Surrogate-model predictions

formula & space group & case & method & remark & E(-1/-2) − E_VBM [eV] \\
\hline
zinc-blende InP & F-43m & substitutional Ni on the In sublattice beside Ga in place of one P atom & ML-predicted HSE06 & shallow levels aren't counted & 1.25 \\